Calculated results with some random noise added

approximate HSE06 run on wurtzite AlN (P63mc), N_i defect in the first coordination shell of substitutional Ge on the Al site finished: complex binding energy with E_F at mid-gap = 0.88 eV
approximate HSE06 run on bixbyite In2O3 (Ia-3), Ge_In-Mo_In pair finished: E_B (neutral) = -0.54 eV